Values estimated by a neural network.

With ML-r2SCAN, we obtain for monoclinic Sc$_{4}$Pd$_{3}$N$_{2}$ (space group P2, no. 3) a predicted band gap of 0.00 eV.